Predictions of a model fitted to DFT (not calculations)

ML-DFT-r2SCAN predicts that the (100) surface of ThMnO4 (I41/amd) has an ionization energy of 6.1 eV.
ML-DFT-r2SCAN predicts that the (110) surface of AgCuO (I4/mmm) has an ionization energy of 5.0 eV.
ML-DFT-r2SCAN gives tetragonal Sb₂MnO₆(110) (P4₂/mnm, tetragonal) an ionization energy of 6.0 eV.
ML-DFT-r2SCAN predicts that monoclinic ErSeF(10-1) (P2₁/c, monoclinic) (remark: 4f levels left out) has an ionization energy of 5.9 eV.
ML-DFT-r2SCAN gives rhombohedral ZnHfF₆(01-12) (R-3, rhombohedral) an ionization energy of 10.0 eV.
ML-DFT-r2SCAN gives monoclinic Na₆Mn₂ON₂S(010) (Pc, monoclinic) an ionization energy of 2.0 eV.
ML-r2SCAN+rVV10 predicts that tetragonal CsInO₂(118) (I4₁/amd, tetragonal) has an ionization energy of 3.6 eV.
ML-DFT-r2SCAN predicts that trigonal RbIrTeO₆(2-1-12) (P312, trigonal) has an ionization energy of 5.3 eV.
ML-DFT-r2SCAN predicts that monoclinic K₂Ce(NO₃)₆(010) (P2₁/c, monoclinic) has an ionization energy of 7.8 eV.
ML-DFT-r2SCAN predicts that trigonal GdAu₃Se₆(0001) (P-3m1, trigonal) has an ionization energy of 5.9 eV.
ML-DFT-r2SCAN gives trigonal CsKSn₂P₂(11-20) (P3m1, trigonal) an ionization energy of 3.1 eV.
ML-r2SCAN+rVV10 predicts that monoclinic C₅H₈O₄(11-1) (C2/c, monoclinic) has an ionization energy of 6.4 eV.